ML-r2SCAN meta-GGA gives Cr3InCoS6 (R-3m) a largest spin moment within a sphere of 2.76 μB.
ML-r²SCAN + spin-orbit coupling predicts that EuSc3(BO3)4 (C2/c) has a conduction spin splitting of 0.0 meV.
ML-r²SCAN+rVV10 predicts that K3PaS8 (I-42m) has an estimated band gap with spin-orbit coupling of 1.57 eV.
ML-r²SCAN+U gives La2ZrNi4PdO11 (P-1) a distance to the next conduction band of its spin of 0.17 eV.
ML-r²SCAN+rVV10 shifted to the HSE06 gap predicts that CsRbZnI4 (Ama2) has a refractive index at 589 nm of 1.91.
ML-r2SCAN meta-GGA predicts that lutetium pyrosilicate (Fd-3m) (300 K) has a median free path (heat carriers) of 32.0 nm.
ML-r2SCAN meta-GGA predicts that SrMg6Zn2 (P4/mmm) has a reflectance (633 nm) of 79.2 %.
ML-r2SCAN meta-GGA gives Co3Ga2Fe (P4/mmm) a resistivity times mean free path along best axis of 12.4 ×10⁻¹⁶ Ω m².
ML-r²SCAN+rVV10 gives Lu6Zr2Ge2BiTe8 (P2/m) a resistivity times mean free path of 46.3 ×10⁻¹⁶ Ω m².
ML-r²SCAN+rVV10 gives La8Sn3Sb3 (C2) a longitudinal sound speed of 3.71 km/s.
ML-r²SCAN + spin-orbit coupling gives Na3LaCs2Te6 (C2/m) a valence spin splitting coefficient α of 0.0000 eV Å.
ML-r2SCAN meta-GGA predicts that TaRh7 (Fm-3m) has a hydrostatic bulk modulus of 282 GPa.
ML-r2SCAN meta-GGA gives SrCeHfFeN4 (P-6m2) an elastic constant (C12) of 98 GPa.
ML-r2SCAN meta-GGA gives La2Sc6Ni8IBr3 (C2/m) a density of 5.49 g/cm³.
ML-r²SCAN with HSE06 band edges gives a Ca monovacancy in Ca2Zr3O8 (C2/m) (optimal growth conditions for forming the defect) (remark: further charges may be stable) a formation energy with Fermi level at valence band top (charge -1) of 5.80 eV.
ML-HSE06 hybrid DFT gives SbCoSe4O8 (F-43m) a magnetisation of 0.008 T.
ML-r2SCAN meta-GGA gives CaScSiSb (P-42m) a resistivity times mean free path along best axis of 16.7 ×10⁻¹⁶ Ω m².
ML-r²SCAN shifted to the HSE06 gap gives BaSr7Si8N16 (C2/c) a refractive index at long wavelengths of 2.09.
ML-r2SCAN meta-GGA predicts that Rh2HfSn (I4/mmm) has a reflectance (dip in reflectance) of 45.3 %.
ML-r2SCAN meta-GGA gives Mg13Sc2Ag18Ge3 (I-4m2) an interband ε2 (0.5 eV) of 121.
ML-r²SCAN+rVV10 with HSE06 band edges gives a film of gadolinium orthogallate (100) on copper aluminum disulfide (101), fit 2 (remark: 4f levels left out) a conduction offset (film less substrate) of -0.43 eV.
ML-r²SCAN+rVV10 shifted to the HSE06 gap gives Cs2TlIrF6 (I4/mcm) an estimated onset above band gap of 0.315 eV.
ML-r2SCAN meta-GGA predicts that HfAu (Cmcm) has a resistivity times mean free path of 14.6 ×10⁻¹⁶ Ω m².
ML-r2SCAN meta-GGA predicts that BaB2C2 (I4/mcm) (300 K) has a median free path (heat carriers) of 29.3 nm.